Estimated by a model fitted to DFT

4H-SiC, Te on Si's site next to interstitial C by ML-predicted HSE06 → charge-conserving binding energy for Te_Si(0) + C_i(-1) → Te_Si–C_i(-1) 1.89 eV
m-HfO2, Ag_Hf substitution paired with tantalum replacing a hafnium atom by ML-estimated HSE06 → binding energy associated with Ag_Hf(-1) + Ta_Hf(+1) → Ag_Hf–Ta_Hf(0) 0.42 eV
anatase TiO2 (space group I41/amd), Ag in place of one Ti atom paired with La substituting for Ti by ML-predicted HSE06 → binding energy (positive if they attract) (Ag_Ti(-1) + La_Ti(-1) → Ag_Ti–La_Ti(-2)) 0.26 eV
α-quartz SiO2, empty O lattice site immediately neighbouring Y on the Si sublattice by ML-predicted HSE06 → binding energy with pair and constituents neutral 3.1 eV
α-Al2O3 (space group R-3c), As on O's site next to interstitial vanadium (V, which isn't a vacancy) by surrogate DFT-HSE06 → pairing energy (positive means attraction) for (As_O–vanadium_i)^1+ from As_O^1- + vanadium_i^2+ 1.95 eV
zinc-blende GaAs (space group F-43m), interstitial Fe next to interstitial K by estimated HSE06 → binding energy at E_F = the valence band's top -0.18 eV
wurtzite AlN, Br on N's site next to Y on Al's site by estimated HSE06 → binding energy (positive if they attract) (Fermi level at mid-gap) 0.21 eV
diamond, 1NN complex of substitutional S on the C site with an extra K atom between lattice sites by ML-predicted HSE06 → binding energy of the complex formed via S_C(+2) + K_i(+1) → S_C–K_i(+3) -2.25 eV
rhombohedral LaAlO3, nearest-neighbour configuration of a single Be interstitial and a single As atom replacing Al by ML-HSE06 → defect-pair binding energy for As_Al(-2) + Be_i(0) → As_Al–Be_i(-2) 1.08 eV
hexagonal La2O3 (space group P-3m1), nearest-neighbour pair of N on the O sublattice and C at a site normally held by La by surrogate HSE06 → binding energy associated with C_La(+1) + N_O(+3) → C_La–N_O(+4) 2.02 eV
rutile SnO2, complex of Lu at a site normally held by Sn and the Li_i defect at nearest-neighbour separation by surrogate HSE06 → energy gain upon Lu_Sn(-1) + Li_i(+1) → Lu_Sn–Li_i(0) 0.59 eV
beta-Ga2O3 (space group C2/m), nearest-neighbour configuration of the B_Ga substitutional defect and B on the Ga sublattice by ML-HSE06 → fixed-charge binding energy for B_Ga(0) + B_Ga(+1) → B_Ga–B_Ga(+1) 0.41 eV